| Formula | Symmetry | Functional | Elastic anisotropy (universal index) |
|---|---|---|---|
| Sc4Ir2AgZn | R-3m | ML-r²SCAN | 0.252 |
| CaScF₅ | Immm | ML-r²SCAN | 8.5 |
| PbLa₃O₆ | R32 | ML-r²SCAN | 0.31 |
| La₄₁In₇Co₂ | P4/mbm | ML-r²SCAN | 0.35 |
| Lu3GaC4 | I-4m2 | ML-r²SCAN | 0.260 |
| YIrPdGe2 | I-4m2 | ML-r²SCAN | 0.32 |
| C₁₃H₁₄Cl₂P₂Sn | P2₁/m | ML-r²SCAN+rVV10 | 2.58 |
| Ti₂V₃Mo₃ | P31m | ML-r²SCAN | 0.65 |
| SrZnGa | P6̄m2 | ML-r²SCAN | 0.75 |
| Cs7Tl7Si8H2Se22 | P-1 | ML-r²SCAN+rVV10 | 0.98 |
| AgAl6 | R-3m | ML-r²SCAN | 0.151 |
| Be2Cd8Te2SO17 | I-4m2 | ML-r²SCAN+rVV10 | 0.34 |